Surrogate-model predictions

According to estimated HSE06, one B atom in place of a host Si atom directly beside substitutional Ga on the Si site in diamond cubic Si [Fd-3m] has a binding energy for all-neutral constituents of 0.2 eV.